Task: estimate the ML-DFT (r2SCAN) result for PdPt4Cu (P-1).
Answer: plasma frequency 4.13 eV

Task: estimate the ML-DFT (r2SCAN) result for cubic AlZnPtZr (F-43m).
Answer: plasma frequency 5.16 eV